{"compound": "Y8In3SiSn16Pd12", "space_group": "P-4m2", "method": "ML-r2SCAN", "spectral width of the indefinite-permittivity range [eV]": 0.000}
{"compound": "SrNb6O16", "space_group": "Cm", "method": "ML-r2SCAN", "phonon contribution to the Helmholtz free energy (T = 298 K) [meV/atom]": 41}
{"compound": "TiV5N4", "space_group": "P4/mmm", "method": "ML-r2SCAN", "elastic tensor component C66 [GPa]": 165.2}
{"compound": "SmOF", "space_group": "R-3m", "system": "Y on F's site, in the growth that favours it most", "method": "ML-r2SCAN with HSE06 band edges", "remark": "further charges may be stable", "defect formation energy at the valence band maximum (q = +2) [eV]": -4.79}